Q: What does ML-r2SCAN give for Sr2ScBiO6 in C2/m, No. 12?
A: The m*_DOS,h is 5 m₀.

Q: What does ML-r²SCAN+rVV10 give for C3H3FSi2 in Cmce, No. 64?
A: The m*_DOS,h is 5 m₀.

Task: estimate the ML-r²SCAN+rVV10 result for C8H5ClN2O in P21/c, No. 14.
Answer: m*_DOS,h 7 m₀

Task: estimate the ML-r2SCAN result for RbZnAuS2 in Cccm, No. 66.
Answer: m*_DOS,h 1.0 m₀

Q: What does ML-r2SCAN give for Rb3H6MoO6Cl3 in R-3c, No. 167?
A: The m*_DOS,h is 16 m₀.

Q: What does ML-r2SCAN give for La2Y3H6S8Br5 in Pc, No. 7?
A: The m*_DOS,h is 2.7 m₀.

Task: estimate the ML-r2SCAN result for Ca5Hf2N6 in C2/c, No. 15.
Answer: m*_DOS,h 3.2 m₀

Task: estimate the ML-r2SCAN result for Rb2PdO3 in Ama2.
Answer: m*_DOS,h 9 m₀

Q: What does ML-r2SCAN give for MgZnTi2O6 in R3?
A: The m*_DOS,h is 8 m₀.

Q: What does ML-r2SCAN give for Li3La4CuO4Te4 in P-42m?
A: The m*_DOS,h is 2.2 m₀.

Task: estimate the ML-HSE06 + spin-orbit coupling result for Bi4Te3S3 in R3m.
Answer: m*_DOS,h 0.5 m₀

Q: What does ML-r²SCAN+rVV10 give for Rb2SnBr2Cl2 in I4/mmm, No. 139?
A: The m*_DOS,h is 0.6 m₀.

Q: What does ML-r²SCAN+rVV10 give for CaSnSb2S6 in C2/c, No. 15?
A: The m*_DOS,h is 1.7 m₀.

Q: What does ML-r2SCAN give for Na3Cr3SnS8 in R-3m?
A: The m*_DOS,h is 5 m₀.

Q: What does ML-r2SCAN give for Y3TcSe7 in C2221, No. 20?
A: The m*_DOS,h is 1.8 m₀.

Task: estimate the ML-r2SCAN result for CaAgAs in C2, No. 5.
Answer: m*_DOS,h 0.4 m₀